Machine-learning estimates, not calculations

{"compound": "alpha-Al₂O₃", "system": "Li–Sn defect pair (Li(Al)–Sn(Al))", "method": "ML-HSE06", "remark": "shallow levels aren't counted", "transition level below conduction band (+1/0) [eV]": 7.28}